Surrogate-model predictions

Ce5Zr5Zn3Hg3 (I-42m), (211) surface; ML-DFT (r2SCAN); vacuum work function: 3.3 eV
Mg2PN3 (No. 64); ML-hybrid DFT (HSE06); electronic part of the relative permittivity (ε_el): 4.2
SnBa2S4 (No. 14), substitutional Ti impurity at the Sn site (Ti_Sn), at the chemical potential limit most favorable to the defect; ML-r2SCAN+rVV10 with HSE06 band edges (remark: further charges may be stable); formation energy with the Fermi level at midgap: 0.2 eV
Mg2Y deposited on β-Ga2O3(100); ML-DFT (r2SCAN); interfacial energy: -5.6 J m-2
ordered In0.5Ga0.5Sn3 (No. 123); ML-DFT (r2SCAN); predicted E_gap: 0.0 eV
ordered Bi2TeSe0.25S1.75 (No. 31); ML-DFT (r2SCAN); m_h*: 0.7 m_e
K3CaHg2F9 (P-3m1), (10-11) surface; ML-DFT (r2SCAN); surface energy: 0.4 J m-2
Cl4Bi3TaO12 (No. 148); ML-DFT (r2SCAN); formation enthalpy: -1.2 eV/atom